Estimates, from a fitted model

For each compound: ML-estimated elastic constant C11 [GPa]; ML-estimated total thermal conductivity [W/(m K)]
Mg3Ge3BP7 | 117 7.6
In₃Te₂As₃O₁₈ | 191 5.4
Zr0.68Y0.32O1.909 | 300 3.13
ZrCo4Al8 | 264 18.9
triberyllium diphosphide | 189 19.6
Ti₂YB₂C | 364 26.2
MnAl4B5 | 370 27.9
Tb3Ga5Se12 | 90 1.14
Co0.74Pt0.26 | 299 70
RhCo₈ (I4/mmm) | 261 100
Pd₂La₂O₇ | 235 4.35
Fe0.52Ni0.48 | 249 143
SnCd₂ | 67 37.8
VBNi | 432 21.2
Ni₅Ge₂.₉₄Si₀.₀₆ | 253 13.8
Mo3Sb3.8Te3.2 | 166 3.44
SnPdPt | 213 20.8
Fe₁.₃₁Mg₀.₆₉AlO₄ | 292 7.9
CuCa₃Cl₃F₅ | 101 2.08
Pd₂₀Y₃Si₆ | 219 22.5
TiCu₂O₄ | 241 3.55
Zn₅Hf₃Y | 173 14.7
Fe0.2Nb0.8 | 270 23.4
LuN₂ | 371 14.4